According to ML-r²SCAN+rVV10 with HSE06 band edges, a film of cubic HfB₁₂(110) on tetragonal SnO₂(100) (remark: this method failed a lab check) has an electron barrier of -0.4 eV.
According to ML-r²SCAN+rVV10 with HSE06 band edges, a film of cubic Ti₂C(111) on trigonal Mg₃Sb₂(0001) (remark: this method failed a lab check) has an electron barrier of -0.2 eV.
According to ML-r²SCAN+rVV10 with HSE06 band edges, a film of TaN(101̄0) (P6̄m2) on monoclinic AlGa₃N₄(010) [wurtzite (11-20)] (remark: this method failed a lab check) has an electron barrier of 1.6 eV.
According to ML-r²SCAN+rVV10 with HSE06 band edges, a film of cubic TiC(100) on trigonal CaMg₂Bi₂(0001) (remark: this method failed a lab check) has an electron barrier of 1.0 eV.
According to ML-r²SCAN+rVV10 with HSE06 band edges, a film of hexagonal Hf(0001) on hexagonal SrAs(101̄0) (remark: this method failed a lab check) has an electron barrier of -0.1 eV.
At the ML-r²SCAN+rVV10 with HSE06 band edges level, a film of cubic ErSb(100) on InSe(0001) (P6₃/mmc) (remark: this method failed a lab check; 4f levels left out) shows an electron barrier of -0.3 eV.
According to ML-r²SCAN+rVV10 with HSE06 band edges, a film of hexagonal NbB₂(101̄1) on monoclinic TiS₃(001) (remark: this method failed a lab check) has an electron barrier of 0.2 eV.
At the ML-r²SCAN+rVV10 with HSE06 band edges level, C2/m TaSb2(001) on Pmc21 AlInN2(100) [wurtzite (11-20)] (remark: this method failed a lab check) shows an electron barrier of 0.4 eV.
According to ML-r²SCAN+rVV10 with HSE06 band edges, a film of cubic Li(111) on TiO₂(101) (I4₁/amd) (remark: this method failed a lab check) has an electron barrier of 0.0 eV.
At the ML-r²SCAN+rVV10 with HSE06 band edges level, a film of cubic LaCd(100) on cubic AlP(110) (remark: this method failed a lab check) shows an electron barrier of 0.6 eV.
According to ML-r²SCAN+rVV10 with HSE06 band edges, a film of cubic Ni(111) on tetragonal InGaP₂(001) [zincblende (100)] (remark: this method failed a lab check) has an electron barrier of 1.0 eV.
According to ML-r²SCAN+rVV10 with HSE06 band edges, a film of tetragonal Mo₂B(001) on tetragonal HfSiO₄(101) (remark: this method failed a lab check) has an electron barrier of 2.9 eV.
At the ML-r²SCAN+rVV10 with HSE06 band edges level, a film of cubic Th(100) on cubic Li₂Se(110) (remark: this method failed a lab check) shows an electron barrier of 0.7 eV.
According to ML-r²SCAN+rVV10 with HSE06 band edges, a film of rhombohedral Bi(0001) on monoclinic As₂Se₃(010) (remark: this method failed a lab check) has an electron barrier of 0.6 eV.
According to ML-r²SCAN+rVV10 with HSE06 band edges, Fm-3m Al(110) on Pnma GaO2H(100) (remark: this method failed a lab check) has an electron barrier of 0.4 eV.
According to ML-r²SCAN+rVV10 with HSE06 band edges, a film of tetragonal MoSi₂(001) on cubic Ca₃SnO(100) (remark: this method failed a lab check) has an electron barrier of 0.8 eV.
According to ML-r²SCAN+rVV10 with HSE06 band edges, a film of cubic Ag(111) on monoclinic ScTaO₄(111̄) (remark: this method failed a lab check) has an electron barrier of 1.7 eV.
According to ML-r²SCAN+rVV10 with HSE06 band edges, a film of cubic Pd(110) on trigonal Mg₃Sb₂(0001) (remark: this method failed a lab check) has an electron barrier of 0.2 eV.
At the ML-r²SCAN+rVV10 with HSE06 band edges level, a film of cubic Ta(100) on hexagonal LaSeF(101̄0), coincidence cell 3 (remark: this method failed a lab check) shows an electron barrier of 0.1 eV.
At the ML-r²SCAN+rVV10 with HSE06 band edges level, a film of tetragonal YSi₂(001) on orthorhombic YAlO₃(110), coincidence cell 3 (remark: this method failed a lab check) shows an electron barrier of 2.9 eV.
According to ML-r²SCAN+rVV10 with HSE06 band edges, a film of tetragonal YSi₂(103) on orthorhombic Sr₂PdO₃(101) (remark: this method failed a lab check) has an electron barrier of 0.4 eV.
At the ML-r²SCAN+rVV10 with HSE06 band edges level, a film of cubic Pt(110) on tetragonal PrOCl(001) (remark: this method failed a lab check; 4f levels left out) shows an electron barrier of 2.6 eV.
According to ML-r²SCAN+rVV10 with HSE06 band edges, a film of orthorhombic IrSi(101) on monoclinic TiS₃(001) (remark: this method failed a lab check) has an electron barrier of 0.2 eV.
At the ML-r²SCAN+rVV10 with HSE06 band edges level, a film of tetragonal HfH₂(112) on cubic TiCoSb(110) (remark: this method failed a lab check) shows an electron barrier of 0.6 eV.